Rough figures, taken from calculations and perturbed at random

Within approximate HSE06, nitrogen at an oxygen site beside a Ba_Hf substitution in monoclinic HfO2 [P21/c] (remark: the host may rearrange around Ba_Hf–N_O(+3); the host may rearrange around Ba_Hf(0); the host may rearrange around N_O(+3)) is found to have an energy lowering upon pairing, Ba_Hf(0) + N_O(+3) → Ba_Hf–N_O(+3) of 3.01 eV.